Formula; Theory; Remark; Predicted optical band gap (Tauc) [eV]
non-crystalline As26Se28Te46; ML-r²SCAN with HSE06's shift; "a learned potential made the glass; this method failed a lab check"; 0.84